amorphous Si₀.₈₉Ta₀.₀₆Sc₀.₀₅O₁.₄₃N₀.₃₈ by an ML model of a learned potential → density (d) 2.83 g/cm^3
amorphous As47Ge18Se35 by an ML model of a learned potential → density (d) 4.41 g/cm^3
amorphous Se₄₁S₃₄Ge₁₃Al₁₂ by an ML model of a learned potential → density (d) 3.24 g/cm^3
amorphous Mg₀.₄₃Si₀.₃₂Y₀.₁₆Ti₀.₀₉O₀.₈₉N₀.₄ by an ML model of a learned potential → density (d) 3.44 g/cm^3
amorphous S₇₇Ga₂₃ by an ML model of a learned potential → density (d) 2.58 g/cm^3
amorphous Si39Sb10Se51 by an ML model of a learned potential → density (d) 3.52 g/cm^3
amorphous Sb58Al42 oxynitride with 31% N by an ML model of a learned potential → density (d) 4.57 g/cm^3
amorphous Ge11S4Te85 by an ML model of a learned potential → density (d) 5.50 g/cm^3
amorphous SiO₂-Al₂O₃-Y₂O₃ (27.3 mol% Al₂O₃ and 12.6 mol% Y₂O₃, balance SiO₂) by an ML model of a learned potential → density (d) 3.02 g/cm^3
amorphous Si38Se18Te44 by an ML model of a learned potential → density (d) 3.85 g/cm^3
amorphous P44Al42Y14 oxynitride with 29% N by an ML model of a learned potential → density (d) 3.29 g/cm^3
amorphous Si88Mg12 oxide by an ML model of a learned potential → density (d) 2.24 g/cm^3
amorphous As52La34Y14 oxynitride with 36% N by an ML model of a learned potential → density (d) 5.20 g/cm^3
amorphous Se₆₉Ge₁₇Al₁₄ by an ML model of a learned potential → density (d) 3.89 g/cm^3
amorphous Si₀.₆₆Al₀.₁₉Ta₀.₁₅O₁.₅₇N₀.₂₈ by an ML model of a learned potential → density (d) 3.27 g/cm^3
amorphous Ta₂O₅-Al₂O₃-SiO₂ (31.9 mol% SiO₂ and 26.1 mol% Al₂O₃, balance Ta₂O₅) by an ML model of a learned potential → density (d) 4.97 g/cm^3
amorphous Ga₇₂Si₂₀Se₈ by an ML model of a learned potential → density (d) 4.51 g/cm^3
amorphous Te₇₄As₂₆ by an ML model of a learned potential → density (d) 5.62 g/cm^3
amorphous La₂O₃-SiO₂-Al₂O₃ (35.8 mol% La₂O₃ and 13.4 mol% Al₂O₃, balance SiO₂) by an ML model of a learned potential → density (d) 4.59 g/cm^3
amorphous Al₀.₉₂Sc₀.₀₈O₁.₁₁N₀.₂₆ by an ML model of a learned potential → density (d) 3.04 g/cm^3
amorphous Sc₂O₃/Ta₂O₅-doped GeO₂ (8.4 mol% Sc₂O₃ and 3.4 mol% Ta₂O₅) by an ML model of a learned potential → density (d) 3.64 g/cm^3
amorphous La₂O₃-doped SiO₂ (7.5 mol% La₂O₃) by an ML model of a learned potential → density (d) 2.75 g/cm^3
amorphous As29Si18Se53 by an ML model of a learned potential → density (d) 3.60 g/cm^3
amorphous Se₅₃Ge₃₆As₁₁ by an ML model of a learned potential → density (d) 4.43 g/cm^3
amorphous SiO₂-Y₂O₃-SrO (22 mol% Y₂O₃ and 8.5 mol% SrO, balance SiO₂) by an ML model of a learned potential → density (d) 3.54 g/cm^3
amorphous Se₅₃As₂₄Ge₁₅Si₈ by an ML model of a learned potential → density (d) 4.00 g/cm^3
amorphous Y₂O₃/Al₂O₃-doped SiO₂ (8.7 mol% Y₂O₃ and 7.6 mol% Al₂O₃) by an ML model of a learned potential → density (d) 2.67 g/cm^3
amorphous Ge₄₀S₃₅Ga₂₅ by an ML model of a learned potential → density (d) 4.05 g/cm^3
amorphous Sc₂O₃-doped SiO₂ (9.3 mol% Sc₂O₃) by an ML model of a learned potential → density (d) 2.35 g/cm^3
amorphous Se₆₂Ge₂₇As₁₁ by an ML model of a learned potential → density (d) 4.08 g/cm^3
amorphous Si₀.₅₉Ta₀.₃₇Y₀.₀₄O₁.₉₈N₀.₁₃ by an ML model of a learned potential → density (d) 4.19 g/cm^3
amorphous Te₆₁Ge₂₈Ga₁₁ by an ML model of a learned potential → density (d) 5.29 g/cm^3